Predictions of a model fitted to DFT for materials that may not exist.

| Compound | Space group | Functional | Density-of-states mass md* for holes [m₀] |
|---|---|---|---|
| CsCaCuH4 | P21/m | ML-DFT (r2SCAN) | 5 |
| In₄Na₁₅As₆Br₃₀Cl₁₅ | P-1 | ML-r2SCAN+rVV10 | 6 |